Values estimated by a neural network for possibly hypothetical materials (not first-principles results).

Within ML-DFT-r2SCAN, TaPd3/GaAs(001) is found to have an interface energy of 0.68 J/m².

CuAu2F6 (C2/c) (for T = 300 K) was studied in ML-DFT-r2SCAN, where its isotopically pure lattice thermal conductivity equals 1.49 W/(m K).

Within ML-DFT-HSE06, substitutional Br on the Se site in RhPSe (P213) (remark: further charges may be stable) is found to have a transition level above valence band (+1/0) of 1.78 eV.

K0.5Ag0.5NbO3/SrHfO3 on Ba0.5Sr0.5HfO3(001) was studied in an ML model of a dielectric-dependent hybrid+SOC (remark: this method failed a lab check), where its hole barrier from the first layer into the second equals 0.91 eV.

Within ML-DFT-r2SCAN, LiCeB12 (Cmc21) is found to have a plasma frequency of 1.52 eV.

glassy Y2O3-ZrO2 (37 mol% Y2O3, balance ZrO2) was studied in ML-r2SCAN+rVV10 (remark: a learned potential made the glass), where its density equals 5.31 g/cm³.

Zn in the Ag matrix (T = 850 K) was studied in ML-DFT-r2SCAN, where its free energy of segregation to grain boundaries equals -0.14 eV.

Within an ML model of a dielectric-dependent hybrid+SOC, the PbHf0.25Ge0.75O3–Sr0.5Pb0.5TiO3 heterointerface on NaNbO3(001) (remark: this method failed a lab check) is found to have an electron barrier from the first layer into the second of -0.27 eV.

Se-Ge-Sb glass (32 at.% Ge and 30 at.% Sb, balance Se) was studied in ML-r2SCAN with HSE06's shift (remark: a learned potential made the glass; this method failed a lab check), where its estimated Tauc gap equals 0.52 eV.

Substitutional W on the Nb site in NbOsAs (F-43m) was studied in ML-r2SCAN with HSE06 band edges (remark: further charges may be stable), where its transition level above valence band (+1/0) equals 0.98 eV.

Within ML-DFT-r2SCAN, Al3C2N (P63/mmc) (remark: without LO-TO splitting) is found to have a top optical phonon of 964 cm-1.

Se-As-Sb glass (26 at.% As and 18 at.% Sb, balance Se) was studied in ML-DFT-r2SCAN (remark: a learned potential made the glass), where its static dielectric constant equals 17.1.

Within ML-r2SCAN with HSE06 band edges, substitutional O on the P site in ordered MgSn0.5Si0.5P2 (I-4) (remark: further charges may be stable) is found to have a transition level above valence band (0/-1) of 1.29 eV.

Within an ML model of a dielectric-dependent hybrid+SOC, the CaZrO3–AgTaO3 heterointerface on SrZrO3(001) (remark: this method failed a lab check) is found to have a hole barrier from the first layer into the second of -1.01 eV.

the Y0.5Bi0.5ScO3–Sr0.5Pb0.5SnO3 heterointerface on BaSnO3(001) was studied in an ML model of a dielectric-dependent hybrid+SOC (remark: this method failed a lab check), where its electron barrier from the first layer into the second equals -1.32 eV.

O vacancy hopping in Y3TlO6 (R-3) (ion charge: -2, path: the easiest) was studied in ML-r2SCAN on a learned potential's paths, where its migration barrier equals 0.94 eV.

Sc4Pt3Si (Amm2) was studied in ML-DFT-r2SCAN, where its estimated band gap equals 0.00 eV.

Within ML-r2SCAN+rVV10, SiN0.852 glass (2.099 g/cc) (remark: a learned potential made the glass) is found to have a formation energy of -0.64 eV/atom.

Within ML-r2SCAN+rVV10, averaged at 300 K, V2WO8 (Cmm2) is found to have a mean hole mass of 2.30 mₑ.

Within ML-r2SCAN+rVV10, BeF2(10-11) [P3121] on Li3PO4(100) [Pnma] (remark: this method failed a lab check) is found to have a work of separation of 1.06 J/m².

HfSb (Cmcm) was studied in ML-DFT-r2SCAN, where its shear modulus equals 59 GPa.

Within ML-r2SCAN+rVV10 with HSE06 band edges, MgSe2(100) [Pa-3] deposited on Bi2TeO6(010) [Cmce] is found to have a valence offset (film less substrate) of 1.88 eV.

Te-As-Ga glass (20 at.% As and 17 at.% Ga, balance Te) was studied in ML-r2SCAN+rVV10 (remark: a learned potential made the glass), where its density equals 5.37 g/cm³.

Within ML-DFT-r2SCAN, Mg4Be6O(PO4)6 (P23) is found to have an estimated band gap of 6.09 eV.